Learned estimates of DFT results for possibly hypothetical materials (not first-principles results).

When tetragonal Ga2PdO5 (space group P-4c2, no. 116) is calculated with ML-DFT (r2SCAN) (remark: without LO-TO splitting), the top zone-centre optical mode is 753 cm^-1.
When monoclinic Rb3K2AtO6 (space group C2/m, no. 12) is calculated with ML-DFT (r2SCAN) (remark: without LO-TO splitting), the top zone-centre optical mode is 573 cm^-1.
We ran ML-DFT (r2SCAN) on monoclinic Cs2SrSiTe2S2 (space group P2_1/c, no. 14) (remark: without LO-TO splitting) and found that its top zone-centre optical mode is 504 cm^-1.
When tetragonal CaFeO(BO3) (space group P4/mmm, no. 123) is calculated with ML-r2SCAN+U (remark: without LO-TO splitting), the top zone-centre optical mode is 1356 cm^-1.
We ran ML-DFT (r2SCAN) on tetragonal KNa3H12Pt2O12 (space group I-42m, no. 121) (remark: without LO-TO splitting) and found that its top zone-centre optical mode is 3676 cm^-1.
We ran ML-PBEsol+U on pyrochlore Y2Pt2O7 (remark: without LO-TO splitting) and found that its top zone-centre optical mode is 681 cm^-1.
We ran ML-DFT (r2SCAN) on orthorhombic La2Ti3O9 (space group Pmmm, no. 47) (remark: without LO-TO splitting) and found that its top zone-centre optical mode is 829 cm^-1.
When MgTiFe2O6 (space group P2/c) is calculated with ML-DFT (r2SCAN) (remark: without LO-TO splitting), the top zone-centre optical mode is 726 cm^-1.
When monoclinic ZnCrF5 (space group P2_1/c, no. 14) is calculated with ML-DFT (r2SCAN) (remark: without LO-TO splitting), the top zone-centre optical mode is 660 cm^-1.
We ran ML-r2SCAN+rVV10 on monoclinic TlAlSe3 (space group P2_1/c, no. 14) (remark: without LO-TO splitting) and found that its top zone-centre optical mode is 399 cm^-1.
When hexagonal Co2P2PdO8 (space group P6_3mc, no. 186) is calculated with ML-r2SCAN+rVV10 (remark: without LO-TO splitting), the top zone-centre optical mode is 1155 cm^-1.
We ran ML-DFT (r2SCAN) on cubic SrCr2S4 (space group Fd-3m, no. 227) (remark: without LO-TO splitting) and found that its top zone-centre optical mode is 364 cm^-1.